According to ML-DD-RSH-CAM, a native Sn interstitial (Sn$_{\mathrm{i}}$) in monoclinic ZrSnF$_{6}$ (zirconium tin fluoride) (P2/c) (remark: further charges may be stable) has a transition level ε(0/−) measured from the VBM of 4.77 eV.
At the ML-DD-RSH-CAM level, an interstitial Cu atom (Cu$_{\mathrm{i}}$) in trigonal Se (P3$_{1}$21) (remark: further charges may be stable) shows a transition level ε(0/−) measured from the VBM of 1.35 eV.
According to ML-HSE06, a Te dopant on a N site (Te$_{\mathrm{N}}$) in rhombohedral BaCN$_{2}$ (R$\bar{3}$m) (remark: further charges may be stable) has a transition level ε(0/−) measured from the VBM of 2.56 eV.
At the ML-DD-RSH-CAM level, a N dopant on an O site (N$_{\mathrm{O}}$) in clinokurchatovite CaMgB$_{2}$O$_{5}$ (remark: further charges may be stable) shows a transition level ε(0/−) measured from the VBM of 4.16 eV.
According to ML-HSE06, a Se-on-As antisite defect (Se$_{\mathrm{As}}$) in monoclinic As$_{2}$Se$_{3}$ (C2/m) (remark: further charges may be stable) has a transition level ε(0/−) measured from the VBM of 0.62 eV.
At the ML-r2SCAN with HSE06 band edges level, a Mn dopant on an In site (Mn$_{\mathrm{In}}$) in orthorhombic ordered In$_{0.5}$Al$_{0.5}$N (Pmc2$_{1}$) (remark: further charges may be stable) shows a transition level ε(0/−) measured from the VBM of 1.97 eV.
According to ML-HSE06, Cu vacancy in Cu2MoO4 (Fddd) (remark: further charges may be stable) has a transition level ε(0/−) measured from the VBM of 0.42 eV.
According to ML-r2SCAN+rVV10 with HSE06 band edges, a Li dopant on a Mg site (Li$_{\mathrm{Mg}}$) in tetragonal ordered Mg$_{0.2}$Cd$_{0.8}$Te (I$\bar{4}$m2) (remark: further charges may be stable) has a transition level ε(0/−) measured from the VBM of 0.08 eV.
At the ML-DD-RSH-CAM level, a Nb dopant on a Hf site (Nb$_{\mathrm{Hf}}$) in triclinic ordered Hf$_{0.5}$Ti$_{0.5}$O$_{2}$ (P$\bar{1}$) (remark: further charges may be stable) shows a transition level ε(0/−) measured from the VBM of 4.82 eV.
At the ML-HSE06 level, interstitial N in As4ON6 (Pnnm) (remark: further charges may be stable) shows a transition level ε(0/−) measured from the VBM of 2.08 eV.
According to ML-r2SCAN+rVV10 with HSE06 band edges, Br on S's site in HfS3 (P21/m) (remark: further charges may be stable) has a transition level ε(0/−) measured from the VBM of 1.77 eV.
At the ML-HSE06 level, an Al dopant on a Si site (Al$_{\mathrm{Si}}$) in monoclinic Cu$_{2}$CdSiSe$_{2}$S$_{2}$ (C2) (remark: further charges may be stable) shows a transition level ε(0/−) measured from the VBM of 0.08 eV.
At the ML-HSE06 level, Sn on Sb's site in Sb2(SO4)3 (P21/c) (remark: further charges may be stable) shows a transition level ε(0/−) measured from the VBM of 1.81 eV.
At the ML-r2SCAN with HSE06 band edges level, N on S's site in K2Al2Ag6S7 (P3m1) (remark: further charges may be stable) shows a transition level ε(0/−) measured from the VBM of 0.34 eV.
According to ML-HSE06, a Be-on-Sc antisite defect (Be$_{\mathrm{Sc}}$) in cubic BeSc$_{2}$Se$_{4}$ (beryllium scandium selenide) (Fd$\bar{3}$m) (remark: further charges may be stable) has a transition level ε(0/−) measured from the VBM of 0.10 eV.
At the ML-r2SCAN with HSE06 band edges level, a Li-site vacancy (v$_{\mathrm{Li}}$) in cubic Li$_{4}$Be$_{3}$V$_{3}$O$_{12}$Cl (P$\bar{4}$3n) (remark: further charges may be stable) shows a transition level ε(0/−) measured from the VBM of 1.49 eV.